ML-r²SCAN predicts that monoclinic Cs₂Na₈UO₇ in C2/m has a resistivity ρ at 300 K of 35 μΩ-cm. ML-PBEsol predicts that La3RhIn in C2/m has a resistivity ρ at 300 K of 166 μΩ-cm.